Approximate values: calculated results with some random noise added.

[approximate r2SCAN+rVV10 with HSE06 band edges] The hole barrier for monolayer TiS3 on Ru(11-20) (remark: the sheet didn't stay whole; this method failed a lab check: a barrier's change between two contacts, against spectra) is 1.09 eV.
Going by approximate hybrid DFT (HSE06), the segregation energy (from the interior of GaN) for As in place of N at the interface of AlN on GaN(0001) (2.85×10¹⁴ per cm²) should be about 0.0 eV.
With exchange and correlation described by approximate hybrid DFT (HSE06), the migration barrier (within the (0 0 1) plane) for migration of the B interstitial in wurtzite BeO (q=-1) is about 0.77 eV.
Entry for a Σ17(410) grain boundary in Cu with O for its roomy atom: approximate DFT (r2SCAN) segregation energy per defect = -0.92 eV.
Entry for substitutional As on Ge site 5 (5 Ti, 1 Ge and 1 Si neighbors) in the amorphous Ti₀.₃₃(Si,Ge)0.67 contact film on Si₀.₅Ge₀.₅ (sample 2): approximate r2SCAN (Ansatz, on VASP's structure) shift of the electron barrier = about -0.08 eV.
With the approximate PBE0 functional, the metastable transition level above valence band (+5/+4) for C_{O} in baddeleyite (ZrO₂) (remark: the host may rearrange around C_O(+4)) works out to 2.2 eV.
Estimated binding energy (positive if they attract) (between neutral defects) for the (Hᵢ + V_{Hf}) complex in monoclinic HfO₂ (#14) (remark: the host may rearrange around v_Hf–H_i(0); the host may rearrange around v_Hf(0)) (approximate hybrid DFT (HSE06)): 5.79 eV.
